The following values are all machine-learning estimates of the named functional's results, rather than calculations or measurements. Some random noise has been added.

ML-estimated HSE06 puts the binding energy (energy released when two neutral defects form a neutral pair) for a complex of the Nb interstitial and an extra Fe atom between lattice sites at nearest-neighbour separation in wurtzite GaN at about 2.3 eV.
The ML-estimated HSE06 functional places the binding energy (energy released when two neutral defects form a neutral pair) for bulk 2H-WSe2 containing C occupying one Se site and one Bi atom in place of a host Se atom as nearest neighbours at 0.6 eV.
Next is wurtzite ZnO with Bi at a site normally held by O sitting right next to Si substituting for O, where ML-estimated HSE06 puts the pair dissociation energy (energy needed to split the neutral pair into isolated neutral defects) at about 1.57 eV.
For As occupying one In site directly beside Ta at a site normally held by In in zinc-blende InP, the neutral-pair binding energy at the ML-estimated HSE06 level of theory is about 0.8 eV.
